Compound	Space group	Case	Theory	Remark	Result
amorphous Fe74B17Zr9	-	-	ML-DFT-r2SCAN	a learned potential made the glass	per-atom formation energy 0.01 eV atom⁻¹
CeO2	Fm-3m	substitutional P on the O site	ML-DD-RSH-CAM	further charges may be stable	(0/1-) thermodynamic transition level above the valence band edge 2.99 eV